Approximate values: calculated results with some random noise added.

The E_f^vac that approximate r2SCAN assigns to diffusion of the Ag_Al-Va_Al complex in fcc Al is about 0.85 eV.
If you need the E_f^vac for diffusion of the Zr_Ru-Va_Ru complex in hcp Ru, approximate r2SCAN gives about 3.2 eV.
The approximate r2SCAN prediction for the E_f^vac of Ga migration by the vacancy mechanism in W (Im-3m, bcc, on W's site, paired with a vacancy of W) is about 3.74 eV.
Using approximate r2SCAN, we find that the E_f^vac for Nb migration by the vacancy mechanism in Ag (Fm-3m, fcc, on Ag's site, paired with a vacancy of Ag) is 0.83 eV.
The E_f^vac for diffusion of the Zr_Au-Va_Au complex in fcc Au, according to approximate r2SCAN, is about 0.20 eV.
Within the approximate r2SCAN approximation, the E_f^vac for diffusion of the W_Pt-Va_Pt complex in fcc Pt takes the value 0.71 eV.
Approximate r2SCAN E_f^vac for vanadium migration by the vacancy mechanism in Al (Fm-3m, fcc, on Al's site, paired with a vacancy of Al): about 0.34 eV.
